Estimates from a network trained on simulations

With ML-HSE06 + spin-orbit coupling, we obtain for an InxGa1−xAs (x = 0.25)/InxGa1−xP (x = 0.4375) heterostructure on GaAs(001) (remark: this method failed a lab check) a conduction band discontinuity ΔE_c (positive if higher in In0.4375Ga0.5625P) of 0.45 eV. Calculations on an In0.375Ga0.625P0.3125Sb0.6875/InAs heterostructure on InAs(001) with ML-HSE06 + spin-orbit coupling (remark: this method failed a lab check) yield a conduction band discontinuity ΔE_c (positive if higher in InAs) of -0.61 eV. Calculations on an In0.1875Al0.125Ga0.6875As/AlAs1−xSbx (x = 0.8125) heterostructure on GaAs(001) with ML-HSE06 + spin-orbit coupling (remark: this method failed a lab check) yield a conduction band discontinuity ΔE_c (positive if higher in AlAs0.1875Sb0.8125) of 0.08 eV. Calculations on an AlAs1−xSbx (x = 0.4375)/ZnTe heterostructure on GaSb(110) with ML-HSE06 + spin-orbit coupling (remark: this method failed a lab check) yield a conduction band discontinuity ΔE_c (positive if higher in ZnTe) of 0.40 eV. Calculations on Si0.9375Sn0.0625/Si0.09375Ge0.90625 on AlAs0.6875P0.3125(001) with ML-HSE06 + spin-orbit coupling (remark: this method failed a lab check) yield a conduction band discontinuity ΔE_c (positive if higher in Si0.09375Ge0.90625) of 0.56 eV. Calculations on a ZnSe/AlxGa1−xP (x = 0.9375) heterostructure on GaAs(110) with ML-HSE06 + spin-orbit coupling (remark: this method failed a lab check) yield a conduction band discontinuity ΔE_c (positive if higher in Al0.9375Ga0.0625P) of -0.10 eV. Calculations on a Ge/MgSe heterostructure on Zn0.5Cd0.5Se(001) with ML-HSE06 + spin-orbit coupling (remark: this method failed a lab check) yield a conduction band discontinuity ΔE_c (positive if higher in MgSe) of 0.72 eV. Calculations on an InxGa1−xAs (x = 0.75)/ZnS1−xTex (x = 0.4375) heterostructure on Si(001) with ML-HSE06 + spin-orbit coupling (remark: this method failed a lab check) yield a conduction band discontinuity ΔE_c (positive if higher in ZnS0.5625Te0.4375) of 0.84 eV. Calculations on In0.375Ga0.625As/MgSe on InP(001) with ML-HSE06 + spin-orbit coupling (remark: this method failed a lab check) yield a conduction band discontinuity ΔE_c (positive if higher in MgSe) of 1.03 eV. With ML-HSE06 + spin-orbit coupling, we obtain for an In0.1875Al0.125Ga0.6875As/In0.125Al0.5625Ga0.3125P heterostructure on GaAs(001) (remark: this method failed a lab check) a conduction band discontinuity ΔE_c (positive if higher in In0.125Al0.5625Ga0.3125P) of 0.01 eV. With ML-HSE06 + spin-orbit coupling, we obtain for an AlSb/In0.625Al0.375As0.8125Sb0.1875 heterostructure on GaSb(001) (remark: this method failed a lab check) a conduction band discontinuity ΔE_c (positive if higher in In0.625Al0.375As0.8125Sb0.1875) of -0.92 eV. Calculations on an InxAl1−xSb (x = 0.1875)/InP heterostructure on In0.125Al0.875Sb(001) with ML-HSE06 + spin-orbit coupling (remark: this method failed a lab check) yield a conduction band discontinuity ΔE_c (positive if higher in InP) of -1.10 eV.